Rough figures, taken from calculations and perturbed at random

anatase TiO2 in I41/amd, complex of the O monovacancy and a single Nb atom replacing Ti at nearest-neighbour separation / approximate HSE06 / binding energy, neutral complex from neutral partners 0 eV
alpha-GaN, C on N's site next to S on N's site / approximate HSE06 / binding energy of the +1 complex 0.54 eV
Hf0.5Zr0.5O2 in hafnia's polar orthorhombic form, with Hf and Zr in alternate (001) planes, nearest-neighbour configuration of one W atom in place of a host Hf atom and Mg on the Hf sublattice / approximate HSE06 (remark: the host may rearrange around Mg_Hf(0)) / binding energy for all-neutral constituents 5.46 eV
α-quartz SiO2, vacancy of Si next to interstitial Li / approximate HSE06 (remark: v_Si(-3) may not be converged) / reaction energy gain for v_Si(-3) + Li_i(+1) → v_Si–Li_i(-2) 5.01 eV
diamond cubic Si in Fd-3m, Ga_Si-Pt_Si pair / approximate HSE06 / neutral-state association energy 0.74 eV
β-Ga2O3, Al_Ga-Mg_Ga complex / approximate HSE06 / fixed-charge binding energy (q = 0) 0.32 eV
HfO2 in Pca21, Sr on Hf's site next to Ti on Hf's site / approximate HSE06 (remark: the host may rearrange around Sr_Hf–Ti_Hf(0)) / binding energy (positive if they attract) (Sr_Hf(0) + Ti_Hf(0) → Sr_Hf–Ti_Hf(0)) 0.58 eV
4H-SiC in P63mc, Al_Si-O_C pair / approximate HSE06 / complex binding energy, Al_Si(-1) + O_C(+1) → Al_Si–O_C(0) 1.61 eV
zinc-blende GaP, first-neighbour pair formed by O substituting for P and O occupying one P site / approximate HSE06 / binding energy associated with O_P(-1) + O_P(-1) → O_P–O_P(-2) 0.39 eV
wurtzite AlN, carbon on the nitrogen site paired with lithium substituting for aluminum / approximate HSE06 (remark: C_N–Li_Al can rearrange into a lower defect) / binding energy for all-neutral constituents 0.75 eV